Output of a DFT surrogate for known or invented materials (not simulated directly):

ML-r2SCAN+rVV10 run on single-layer MoSi2N4 in contact with Co(0001) finished: unrelaxed work of separation W_sep = 0.46 J m-2
an ML model of a dielectric-dependent hybrid+SOC run on junction between BaxPb1−xZrO3 (x = 0.5) and SrxPb1−xHfO3 (x = 0.5), (001) orientation, at the in-plane lattice constant of BiInO3 (remark: this method failed a lab check) finished: conduction band offset (second layer relative to the first layer) = 0.15 eV
ML-r2SCAN+rVV10 run on orthorhombic NbLiK2Se4 (011) surface in Fddd finished: surface energy = 0.23 J m-2
ML-r2SCAN+rVV10 run on monoclinic AlScAg2Se4 in C2 (remark: without LO-TO splitting) finished: top zone-centre optical mode = 358 cm-1
ML-r2SCAN with HSE06 band edges run on rhombohedral SnMgCa2Te4 in R-3m, tin vacancy (VSn), optimal growth conditions for forming the defect (remark: further charges may be stable) finished: defect formation energy E^f for a mid-gap Fermi level = -0.68 eV
ML-HSE06 run on rhombohedral Al6Ge4O15 in R3 finished: electronic part of the relative permittivity (εel) = 3.19
ML-r2SCAN run on triclinic Ge11PdWO27 in P1 finished: electronic part of the relative permittivity (εel) = 3.90
ML-r2SCAN run on tetragonal NaBaAgSiTe4 (100) surface in I-4 finished: VBM depth below vacuum = 5.22 eV
ML-r2SCAN+rVV10 run on a-Ta2O5-Sc2O3-Nb2O5-La2O3 (molar ratio 74:17:5:4) (remark: a learned potential made the glass) finished: ΔE_form = -3.17 eV/atom
ML-r2SCAN run on cubic AlBiSr2O5 in P-43m finished: K0 = 98 GPa
ML-r2SCAN+U run on tetragonal AlNiLiO4 in P4_122 finished: estimated E_gap = 2.00 eV
ML-r2SCAN+rVV10 with HSE06 band edges run on HfO2(210) (polar orthorhombic hafnia structure) with a Cu3Au(111) overlayer finished: n-SBH = 2.84 eV
ML-r2SCAN run on tetragonal Au2LaSi2 in I4/mmm finished: electrical resistivity at 300 K = 17.5 μΩ·cm
ML-r2SCAN run on orthorhombic AgPt2 in Pnnm finished: estimated E_gap = 0.00 eV
ML-r2SCAN+rVV10 with HSE06 band edges run on TiAl(101) on LaScO3(001) (orthorhombic perovskite structure) finished: n-SBH = 1.49 eV
ML-HSE06 run on PrRhS3 in R-3, (41-50) surface, from the bulk band edges (remark: 4f levels left out) finished: VBM depth below vacuum = 5.79 eV
ML-r2SCAN run on tetragonal GaRhYSb3 in I4/mmm, Rh–Y antisite pair, charge: 0 finished: close anti-site pair energy = 2.52 eV
ML-r2SCAN run on La3RuAl3Si2 in P-62m finished: Drude plasma frequency = 2.17 eV
ML-r2SCAN+rVV10 run on tetragonal GaInTl2P4 (110) surface in I-4 finished: surface energy = 0.78 J m-2
ML-r2SCAN run on CsBi in P-43n (remark: without LO-TO splitting) finished: top zone-centre optical mode = 115 cm-1
an ML model of a dielectric-dependent hybrid+SOC run on PbZr0.25Sn0.75O3/PbSn0.5Ti0.5O3 on BaSnO3(001) (remark: this method failed a lab check) finished: conduction band offset (second layer relative to the first layer) = -0.17 eV
ML-r2SCAN run on hexagonal ZrHf5N6 in P6_3/mcm finished: shear modulus = 181 GPa
ML-r2SCAN with hybrid band edges run on Ho2O3/GaN insulator-semiconductor interface (remark: a learned potential made the glass; this method failed a lab check; 4f levels left out) finished: conduction band offset (barrier for electrons) = 1.23 eV
ML-r2SCAN+rVV10 run on BeIn2SnP4 in I-42m, (312) surface finished: VBM depth below vacuum = 5.42 eV
ML-r2SCAN run on (W,Yb)Ox-inserted amorphous SiO2/HfO2 (inserted cations: 75% W, 25% Yb) (remark: a learned potential made the glass; this method failed a lab check; the HfO2 is largely crystalline) finished: Vth shift = -0.144 V
ML-r2SCAN with HSE06 band edges run on Bi4V2O11 in P-1, F on O's site, in the growth that favours it most (remark: further charges may be stable) finished: defect formation energy E^f for a mid-gap Fermi level = -0.22 eV
ML-r2SCAN+rVV10 run on amorphous B53Si47 oxynitride with 63% N (remark: a learned potential made the glass) finished: Young's modulus E = 130 GPa
ML-PBEsol run on rhombohedral V4C3Zn in R-3m finished: shear modulus = 139 GPa
ML-r2SCAN with HSE06 band edges run on tetragonal magnesium silicon arsenide in I-42d, magnesium-site lead (PbMg), optimal growth conditions for forming the defect (remark: further charges may be stable) finished: defect formation energy E^f for a mid-gap Fermi level = 1.06 eV
ML-HSE06 with spin-orbit coupling where it matters, over all directions run on orthorhombic Ge2IrRhS7 in Pbcn, carriers: electrons finished: conduction-band effective mass = 0.80 m_e
ML-r2SCAN run on monoclinic Sn2AgCoTe2 in P2_1/c finished: shear modulus = 34.6 GPa
ML-r2SCAN run on amorphous Sb62Sc38 oxynitride with 12% N (remark: a learned potential made the glass) finished: energy of formation per atom = -2.14 eV/atom